Properties predicted by machine learning for possibly hypothetical materials.

We ran ML-HSE on Y2BiSb4Pd2Rh2 (space group I4/mmm) and found that its predicted band gap is 0.00 eV. We ran ML-HSE on Rb2CrO4 (space group Fd-3m) and found that its predicted band gap is 4.48 eV. When AuSi64 (space group P-43m) is calculated with an ML model of an optimally tuned hybrid with spin-orbit coupling, the predicted band gap is 0.66 eV. When MgGa2Si2O8 (space group I4_1/acd) is calculated with ML-HSE, the predicted band gap is 5.87 eV. When Sr3SbN (space group Pm-3m) is calculated with ML-HSE, the predicted band gap is 0.96 eV. We ran ML-HSE on Sc4Sn2Si6O19N2 (space group C2/m) and found that its predicted band gap is 4.54 eV. When SnP2O3Br8 (space group P-1) is calculated with ML-HSE, the predicted band gap is 3.57 eV. We ran ML-HSE on Er4Ir4Ru3 (space group Amm2) (remark: 4f levels left out) and found that its predicted band gap is 0.00 eV. We ran ML-HSE on AuGeTe2 (space group Pmn21) and found that its predicted band gap is 0.00 eV. When VNbO5 (space group C2/c) is calculated with ML-DD-r2SCANH with spin-orbit coupling, the predicted band gap is 3.85 eV. We ran ML-HSE on Gd8GeSi7O28 (space group P1) and found that its predicted band gap is 6.34 eV. When LiMgZnAlSe4 (space group Pc) is calculated with ML-G0W0 with spin-orbit coupling, the predicted band gap is 4.18 eV. When K2Co2O3 (space group C2/m) is calculated with ML-DD-r2SCANH with spin-orbit coupling, the predicted band gap is 3.61 eV. We ran ML-HSE on Rb3Lu2GaGe3S9 (space group P2_1/m) and found that its predicted band gap is 2.27 eV. When Na7Al3Se3S9 (space group I2_12_12_1) is calculated with ML-HSE, the predicted band gap is 2.59 eV. When Ca7Sn16TbO32 (space group Cm) is calculated with ML-HSE (remark: 4f levels left out), the predicted band gap is 1.34 eV.